These calculated values have been blurred a little, so none is exact.

The binding energy (positive if they attract) (Al_Si(-1) + Hf_Si(-2) → Al_Si–Hf_Si(-3)) that approximate r²SCAN assigns to the Hf-Al pair (HfSi–AlSi) in β-Si3N4 (P63/m, #176) (remark: some electrons of Al_Si–Hf_Si(-3) may be the host's own; some electrons of Hf_Si(-2) may be the host's own) is about -1.17 eV.
The approximate LDA (VASP, on a learned potential's structure) prediction for the segregation energy per defect of a (10-14) GB in Ru (configuration 2) with interstitial O at site 2 is -2.22 eV.
For reference, the approximate r²SCAN lowest energy found relative to the nearest pair (charge -1, 3.61 Å apart) for Sc on Si's site next to a vacancy of C in 4H-SiC (P63mc) is 2.41 eV.
System: the S_Ge defect at film site 15 of the a-Ti0.50(Si,Ge)0.50/Si0.5Ge0.5 contact (coordinated by 5 Ti and 1 Ge, wide sample 7); functional: approximate HSE06 + spin-orbit coupling; shift of the electron barrier: about 0.08 eV.
The table lists the approximate r2SCAN+rVV10 with HSE06 band edges hole barrier from the lower sheet into the upper for the CF/HfNBr vdW heterojunction (remark: this method failed a lab check: barrier for holes) as about 2.74 eV.
The entry for Cl on O's site next to Mg on Ga's site in beta-Ga2O3 (C2/m) records the approximate HSE binding energy (positive if they attract) (Cl_O(+1) + Mg_Ga(0) → Cl_O–Mg_Ga(+1)) as about 0.36 eV.
The entry for substitutional C on Ge or Si sites at the Si0.5Ge0.5/Si(111) interface (2D concentration of 1.95×10¹⁴ atoms per cm²) (remark: the alloy is an ordered stand-in) records the approximate r²SCAN energy relative to the main interface site (in place of Si, in the interior of Si0.5Ge0.5) as 0.09 eV.
The unrelaxed work of separation obtained with approximate r²SCAN for crystalline Hf3NbN4 deposited on a-HfO2, with 2 O/nm² at the interface (remark: a learned potential made the glass) is 4.31 J/m².
The value we adopt for the approximate HSE binding energy (positive if they attract) (S_Si(+2) + O_i(0) → S_Si–O_i(+2)) of the O-S pair (O_{i}–S_{Si}) in diamond cubic Si is about 0.2 eV.
